The ML-estimated formation enthalpy of the Mn-Fe compound Mn2Fe is usually quoted as 0.00 eV/at.. Recall that the ML-estimated elastic constant C12 of Nb0.762B1.98Se0.02 is 75 gigapascals. At ambient conditions the ML-estimated band gap of Ca2MgP2 [Cmc21] is 1.9 eV. It is known that the manganese phosphide MnP3 has an ML-estimated Debye temperature of 460 kelvin.